Output of a DFT surrogate for possibly hypothetical materials

We ran ML-DFT-r2SCAN on the YIr/AlGaN₂(0001) interface and found that its interfacial energy γ is 0.93 J/m2.
We ran ML-DFT-r2SCAN on a (114) slab of V₅Ge₃ (I4/mcm) and found that its surface energy is 1.97 J/m2.